Estimated by a model fitted to DFT

I4/m CsAgO(101) on P42/mmc PtS(110) by surrogate r²SCAN+rVV10 -> work of separation 1.02 J/m²
bcc Nb(111) deposited on tetragonal BiOBr(001) by surrogate r²SCAN+rVV10 (remark: this method failed a lab check: work of separation) -> work of separation 0.93 J/m²
cubic AlP(110) deposited on tetragonal AgAuF4(110) by surrogate r²SCAN+rVV10 -> work of separation 1.23 J/m²
hexagonal PdTe(0001) deposited on palmierite-type Sr3V2O8(01-12) by surrogate r²SCAN+rVV10 (remark: this method failed a lab check: work of separation) -> work of separation 0.58 J/m²
NaTl-type LiGa(111) deposited on cubic AuZn(111) by surrogate r²SCAN+rVV10 -> work of separation 2.21 J/m²
cubic LaZn(110) deposited on olivine-type Ca2GeO4(010) by surrogate r²SCAN+rVV10 (remark: this method failed a lab check: work of separation) -> work of separation 1.31 J/m²
Ir(111)/Ti-terminated TiB2(0001) by surrogate r²SCAN+rVV10 (remark: this method has passed no lab check, and failed one on pairs that react) -> work of separation 6.51 J/m²
cubic GeTe(100) deposited on cubic TlBr(100) by surrogate r²SCAN+rVV10 -> work of separation 0.23 J/m²
hexagonal Zr5Si3(10-10) deposited on rhombohedral Y2C(10-14) by surrogate r²SCAN+rVV10 -> work of separation 2.23 J/m²
B2 TiRe(100) deposited on tetragonal CoSn2(110) by surrogate r²SCAN+rVV10 -> work of separation 3.85 J/m²
bcc Ta(110) deposited on hexagonal GaN(11-20) by surrogate r²SCAN+rVV10 (remark: this method failed a lab check: work of separation) -> work of separation 3.22 J/m²
cubic Sc3InN(100) deposited on orthorhombic Te2SO7(010) by surrogate r²SCAN+rVV10 (remark: this method failed a lab check: work of separation) -> work of separation 1.46 J/m²
TiSi2(021) [Cmcm] deposited on B2 YAg(110) by surrogate r²SCAN+rVV10 -> work of separation 2.81 J/m²
cubic LaSb(100) deposited on CrB-type NiB(010) by surrogate r²SCAN+rVV10 -> work of separation 1.74 J/m²
hexagonal AuSn(10-10) deposited on hexagonal TaS2(0001) by surrogate r²SCAN+rVV10 -> work of separation 0.9 J/m²
RuAl(110)/Ti5Si3(10−10) by surrogate r²SCAN+rVV10 (remark: this method has passed no lab check, and failed one on pairs that react) -> work of separation 4.9 J/m²
body-centered tetragonal In(110) deposited on monoclinic Zn3Mo2O9(001) by surrogate r²SCAN+rVV10 (remark: this method failed a lab check: work of separation) -> work of separation 0.47 J/m²
orthorhombic CaAg(010) deposited on orthorhombic Ti6Ge5(110) by surrogate r²SCAN+rVV10 -> work of separation 2.04 J/m²
Cmm2 V2MoO8(010) on Fm-3m AgBr(110) by surrogate r²SCAN+rVV10 -> work of separation 0.87 J/m²
rhombohedral BiI3(01-12) deposited on cubic LaN(100) by surrogate r²SCAN+rVV10 -> work of separation 0.6 J/m²
Td-WTe2(001) deposited on rhombohedral Ni3Se2(10-11) by surrogate r²SCAN+rVV10 -> work of separation 0.38 J/m²
Sc(0001)/rutile-type TiO2(101) by surrogate r²SCAN+rVV10 (remark: this method failed a lab check: a work of adhesion's change between two substrates) -> work of separation 3.55 J/m²
AlB2-type YSi2(11-20) deposited on trigonal MgI2(0001) by surrogate r²SCAN+rVV10 (remark: this method failed a lab check: work of separation) -> work of separation 0.32 J/m²
I-4 Cu2ZnSnSe4(001) on I-42d ZnSnP2(100) by surrogate r²SCAN+rVV10 -> work of separation 0.65 J/m²
cubic LaS(100) deposited on cubic AlAs(110) by surrogate r²SCAN+rVV10 (remark: this method failed a lab check: work of separation) -> work of separation 0.93 J/m²
I4/mmm Ba2ZrO4(001) on Fm-3m K2Te(111) by surrogate r²SCAN+rVV10 -> work of separation 0.31 J/m²
TiSi2(111) [Fddd] deposited on anti-ThCr2Si2-type La2BiO2(101) by surrogate r²SCAN+rVV10 -> work of separation 1.21 J/m²
tetragonal Zr3Te(110) deposited on hexagonal Zr5Si3(10-10) by surrogate r²SCAN+rVV10 -> work of separation 3.74 J/m²
tetragonal InGaAs2(112) [zincblende (110)] deposited on orthorhombic RuAs2(010) by surrogate r²SCAN+rVV10 -> work of separation 0.91 J/m²
hexagonal Ta2GaC(0001) deposited on CsCl-type TmTl(110) by surrogate r²SCAN+rVV10 -> work of separation 3.17 J/m²
C15 MgCu2(100) deposited on B2 HoMg(100) by surrogate r²SCAN+rVV10 -> work of separation 2.69 J/m²
orthorhombic W2C(010) deposited on orthorhombic CuTe(001) by surrogate r²SCAN+rVV10 -> work of separation 1.64 J/m²